A fitted model's guesses for real and hypothetical materials:

Task: estimate the ML-r2SCAN result for Li₃VS₄ [#215] (remark: without LO-TO splitting).
Answer: highest phonon wavenumber at q = 0 (without LO–TO splitting) 488 cm-1

Q: What does ML-RPBE give for an Y₂Ag₂Ga(001) slab [#71]?
A: The DFT-RPBE adsorption energy E_ads of N is -1.35 eV.

Task: estimate the ML-r2SCAN+rVV10 result for Sr2PdCu [P63/mmc].
Answer: modulus of rigidity (G) 11.8 GPa

Task: estimate the ML-r2SCAN result for an Al₂Ni₇(001) slab [#69].
Answer: surface formation energy 2.29 J/m2

Q: What does ML-r2SCAN give for a dilute Ta solute in Zr [#191]?
A: The solution energy relative to the elemental solute is 0.69 eV.

Task: estimate the ML-r2SCAN with HSE06's shift result for silicon yttrium oxynitride glass (Y/(Si+Y) = 0.25, N/(N+O) = 0.53) (remark: a learned potential made the glass; this method failed a lab check).
Answer: estimated band gap energy by the Tauc method 4.62 eV

Q: What does ML-r2SCAN give for CuBiO₂ [#194]?
A: The electronic dielectric permittivity εel (r2SCAN meta-GGA) is 6.22.

Task: estimate the ML-r2SCAN result for ZnAlCrS4 [P4122].
Answer: electronic dielectric permittivity εel (r2SCAN meta-GGA) 6.93

Q: What does ML-r2SCAN+rVV10 give for C₄H₁₁SiBIP₂ [#2]?
A: The ΔHf is -0.15 eV per atom.

Task: estimate the ML-r2SCAN+U and HSE06 result for Sr₂FeGe₂O₇ [#140].
Answer: low-frequency dielectric constant 12.0

Task: estimate the ML-r2SCAN result for Li₃ZrNp₂ScAg₂S₁₀ [#2] (at 300 kelvin).
Answer: kL (no isotope scattering) 1.05 W/mK

Task: estimate the ML-r2SCAN+rVV10 result for Si₀.₆₃W₀.₂₉Al₀.₀₈O₂.₂₅ glass (remark: a learned potential made the glass).
Answer: dens. 3.42 g/cc

Q: What does ML-DD-RSH-CAM give for a N-on-C antisite in C₅H₇N₃S [#14] (remark: further charges may be stable)?
A: The (+/0) CTL above the VBM is 1.82 eV.

Q: What does ML-r2SCAN give for Cs3Y2I9 [P-3m1]?
A: The conduction-band effective mass is 1.40 m0.

Task: estimate the ML-r2SCAN result for double perovskite Sr₂CaIrO₆.
Answer: low-frequency dielectric constant 17.9

Q: What does ML-r2SCAN give for a neutral C-site vacancy in GaHf₇C₈ [#225] (at the C-rich extreme)?
A: The E_f is -0.09 eV.